# Estimates from a network trained on simulations for known or invented materials (not first-principles results)

ML-r2SCAN+U gives triclinic ZnMg3Ca4S6O2 (space group P1) (remark: without LO-TO splitting) a top optical phonon of 548 cm-1.
ML-r²SCAN gives orthorhombic Zr3UN4 (space group Cmmm) (remark: without LO-TO splitting) a top optical phonon of 562 cm-1.
ML-r²SCAN gives orthorhombic Ca2Sr2Ba2H7Cl4F (space group Pccm) a bulk modulus of 39.9 GPa.
ML-r²SCAN predicts that orthorhombic Mg2Li3CsH8 (space group Pnma) has a mean electron mass of 0.68 m_e.
ML-r2SCAN with HSE06 band edges predicts that germanium(111) with a pentamagnesium digallide overlayer (remark: this method failed a lab check) has an electron barrier of 0.54 eV.
ML-HSE06 gives a-Ge7S69Si9Te15 (remark: a learned potential made the glass) an estimated gap without tail states of 2.37 eV.
ML-r2SCAN+rVV10 predicts that tantalum monoboride (101) covered by nickel(001) (remark: this method failed a lab check) has a work of separation of 4.75 J/m².
ML-r²SCAN predicts that the (100) facet of orthorhombic FeSc2UC4 (space group Immm) has a surface energy of 2.09 J/m2.
ML-r2SCAN+D3 predicts that a-Ge41Sb4Se15Te40 (remark: a learned potential made the glass) has a formation energy of 0.01 eV/atom.
ML-r²SCAN gives the (11-1) facet of monoclinic AlS2 (space group C2/c) (from the bulk band edges) an ionization energy of 6.32 eV.
ML-r2SCAN+rVV10 with HSE06 band edges gives alumina(0001) (R-3c) on SrZn2P2(10-11) (P-3m1) a valence offset (film less substrate) of -3.82 eV.
ML-r2SCAN+rVV10 with HSE06 band edges predicts that Im-3m Ta(110) on Pnma La2TiO5(100) (remark: this method failed a lab check) has an electron barrier of 0.79 eV.